face-centered cubic Pt(110)/orthorhombic ZnSiN2(100) contact
functional: ML-r2SCAN+rVV10 with HSE06 band edges
remark: this method failed a lab check
electron barrier: 2.91 eV